{"formula": "HoTe (100) with a GdNbO₄ (221̄) overlayer", "xc": "ML-r2SCAN+rVV10", "shortest film–substrate distance [Å]": 2.1}
{"formula": "P63/mmc Cr2AlC(0001) on Pmmn Ag3Sn(001)", "xc": "ML-r2SCAN+rVV10", "shortest film–substrate distance [Å]": 2.6}
{"formula": "Pt (111) with a WN (101̄0) overlayer", "xc": "ML-r2SCAN+rVV10", "shortest film–substrate distance [Å]": 2.1}
{"formula": "C2/m In2Ge2O7(110) on P42/mnm SnO2(110), fit 2", "xc": "ML-r2SCAN+rVV10", "shortest film–substrate distance [Å]": 2.0}
{"formula": "Pd (111) with a Na (111) overlayer", "xc": "ML-r2SCAN+rVV10", "shortest film–substrate distance [Å]": 2.7}
{"formula": "AgAlS₂ (101) with a Pt (111) overlayer", "xc": "ML-r2SCAN+rVV10", "shortest film–substrate distance [Å]": 2.3}
{"formula": "Mg₂GeO₄ (111) with a SiC (110) [F4̄3m] overlayer", "xc": "ML-r2SCAN+rVV10", "shortest film–substrate distance [Å]": 1.6}
{"formula": "InSe (0001) [P6₃/mmc] with a NdRhO₃ (001) overlayer", "xc": "ML-r2SCAN+rVV10", "shortest film–substrate distance [Å]": 2.6}